RuMnS in P2₁/c, No. 14, (010) slab | ML-r²SCAN | E_surf: 1.02 J/m^2
Al0.3125Ga0.6875As/Al0.4375Ga0.5625As on Al0.0625Ga0.9375Sb(001) | ML-HSE06 + spin-orbit coupling (remark: this method failed a lab check) | conduction band offset (Al₀.₄₃₇₅Ga₀.₅₆₂₅As relative to Al₀.₃₁₂₅Ga₀.₆₈₇₅As): 0.17 eV
TlV₃H₃RuO₁₀ in P2₁/c, No. 14 | ML-r2SCAN, quasi-harmonic to first order | αV/3 at 300 K (r2SCAN): 10.3 ppm/K
Fm-3m Rb2O(100) on I4/mmm Bi2O2Se(103) | ML-r2SCAN+rVV10 (remark: this method failed a lab check) | work of interfacial separation: 0.53 J/m^2
Th₃Zr₅B in P6₃/mcm, No. 193 | ML-PBEsol + spin-orbit coupling | intrinsic resistivity at 300 K: 96 μΩ-cm
Tl₃NiBa in I4mm, No. 107, (001) slab | ML-r²SCAN | fluorine adsorption energy calculated with the r²SCAN functional: -1.93 eV
PtRhNi₂Si₂ in P4mm, No. 99, (100) slab | ML-r²SCAN | E_surf: 2.09 J/m^2
RhVCa in Pnma, No. 62, (210) slab | ML-r²SCAN | E_vac − EF: 3.29 eV
GaIrLaCa in Amm2, No. 38, (111) slab | an ML model of the study of adsorption in HSE06+D4 (starting from r2SCAN+rVV10's structures) | adsorption energy of sulfur from HSE06 with the D4 dispersion correction: -2.89 eV
cubic titanium carbide (100) with a tetragonal tin(101) overlayer | ML-r2SCAN+rVV10 (remark: this method failed a lab check) | work of interfacial separation: 1.44 J/m^2
ReSrO₄ in I4₁/a, No. 88, neutral O vacancy (VO), O-rich chemical potentials | ML-r²SCAN | formation enthalpy: 4.46 eV
Ni₅CdGe₄B₆ in Pm3̄, No. 200, (210) slab | ML-r²SCAN | E_surf: 1.19 J/m^2
tetragonal Ta₅Ge₃(110) with a hexagonal niobium diselenide (0001) overlayer | ML-r2SCAN+rVV10 (remark: this method failed a lab check) | work of interfacial separation: 2.36 J/m^2
non-crystalline silicon-antimony-tellurium-selenium (10 at.% Si, 12 at.% Sb, 58 at.% Te and 20 at.% Se) | ML-r2SCAN+D3 (remark: a learned potential made the glass) | formation energy: -0.04 eV/atom
cubic potassium hexachlorostannate (111)/titanium dioxide (110) (P4₂/mnm) heterojunction, fit 2 | ML-r2SCAN+rVV10 with HSE06 band edges | valence band offset (K₂SnCl₆ relative to TiO₂): -0.03 eV
non-crystalline Ti-La-Nb-O (cation ratio Ti:La:Nb = 74:14:12) | ML-r2SCAN+rVV10 (remark: a learned potential made the glass) | elastic modulus (E): 111 GPa
copper(001)/lead(II) oxide (001) (litharge structure) | ML-r2SCAN+rVV10 with HSE06 band edges | n-type Schottky barrier height: 0.65 eV
Pb7PtTi16O40 in Amm2, N on O's site, in the growth that favours it most | ML-r2SCAN with HSE06 band edges (remark: further charges may be stable) | formation energy (EF = Eg/2): 2.76 eV
Mg₃Sr₂S₅ in Cmc2₁, No. 36 | ML-HSE06 | electronic contribution to the dielectric constant: 4.33
non-crystalline Si/Al-doped SnO₂ (15 cation % Si and 5 cation % Al) | ML-r2SCAN+rVV10 (remark: a learned potential made the glass) | formation energy: -1.94 eV/atom
N₅H₁₆RhO₃Cl₆ in R32, No. 155 | ML-HSE06 | predicted bandgap energy: 3.58 eV
Cu alloyed with Cd (T = 500 K) | ML-r²SCAN | grain-boundary segregation free energy ΔG_seg: -0.51 eV
C2/m Al2O3(100) on Pbcn MgNb2O6(110), fit 2 | ML-r2SCAN+rVV10 with HSE06 band edges | valence band offset (Al₂O₃ relative to MgNb₂O₆): 0.34 eV
RbSb2Se4 in P-1, (110) surface | ML-r²SCAN | E_surf: 0.17 J/m^2